Surrogate-model predictions

Crystal; Space group; Case; Theory; Remark; Result
B4 zinc oxide; -; As-Na pair (As_O–Na_Zn); ML-estimated HSE06; shallow levels aren't counted; (4+/3+) defect level above the top of the valence band 0.77 eV
CaF2 (calcium fluoride); Fm-3m; C-P pair (C_F–P_Ca); estimated HSE06; shallow levels aren't counted; acceptor ionization energy (0/−) 6.25 eV
CuAu-type In0.5Ga0.5As; -; Sr-F pair (Sr_Ga–F_i), atomically ordered alloy; ML-HSE06; shallow levels aren't counted; acceptor ionization energy (0/−) 0.35 eV
monoclinic gallium oxide; -; Be-Mo pair (Be_Ga–Mo_Ga); estimated HSE06; shallow levels aren't counted; acceptor ionization energy (0/−) 3.6 eV